Estimates for ideal, clean interfaces

compound, functional, remark, work of separation [J/m²]
P42/m PdS(110) on Fm-3m CeO2(110), ML-r²SCAN+rVV10, -, 0.79
LuMg(100) (Pm-3m)/Ni3C(01-12) (R-3c) interface, ML-r²SCAN+rVV10, -, 4.46
film of Pb(111) on TiSi(110), ML-r²SCAN+rVV10, "this method has passed no lab check, and failed one on pairs that react", 1.31
R-3c LaAlO3(10-14) on Pm-3m TlCl(110), ML-r²SCAN+rVV10, -, 0.77
Cr(100) (Im-3m)/Ni2Ge(001) (Pnma) interface, ML-r²SCAN+rVV10, -, 4.07
Pm-3m Cu3Au(111) on P-3m1 BaMg2P2(0001), ML-r²SCAN+rVV10, this method failed a lab check: work of separation, 1.46
P63/mcm Hf5Ge3(0001) on C2/m TaAs2(20-1), ML-r²SCAN+rVV10, -, 2.82
ZrO2(111) (Fm-3m)/K3Bi(0001) (P6_3/mmc) interface, ML-r²SCAN+rVV10, -, 0.52